Estimated by a model fitted to DFT

When P63/mmc Tl(10-10) on Cmcm Ta3N5(001) is calculated with surrogate r²SCAN+rVV10 (remark: this method failed a lab check: work of separation), the work per unit area to separate the interface into two free surfaces is 0.93 J m-2.

When Fm-3m LaSe(100) on Ccce AuSn4(010) is calculated with surrogate r²SCAN+rVV10, the work per unit area to separate the interface into two free surfaces is 1.43 J m-2.

When a film of Ta2AlC(0001) on CrO2(101) is calculated with surrogate r²SCAN+rVV10, the work per unit area to separate the interface into two free surfaces is 4.34 J m-2.

When a film of AlB2-type YSi2(11-20) on Dy2O2Te(102) is calculated with surrogate r²SCAN+rVV10 (remark: this method failed a lab check: work of separation), the work per unit area to separate the interface into two free surfaces is 1.1 J m-2.

We ran surrogate r²SCAN+rVV10 on a film of cubic La(110) on Cr3C(010) and found that its work per unit area to separate the interface into two free surfaces is 3.15 J m-2.

We ran surrogate r²SCAN+rVV10 on a film of YbHg(110) on Nb3Te(100) and found that its work per unit area to separate the interface into two free surfaces is 2.49 J m-2.

When CoAl(110) on TiAl-ended Ti3AlN(001) (antiperovskite structure) is calculated with surrogate r²SCAN+rVV10 (remark: this method has passed no lab check, and failed one on pairs that react), the reversible work per unit area to separate the interface into two free surfaces is 3.47 J m-2.

When a film of GaO2H(100) on BaSnO3(110) is calculated with surrogate r²SCAN+rVV10, the work per unit area to separate the interface into two free surfaces is 1.18 J m-2.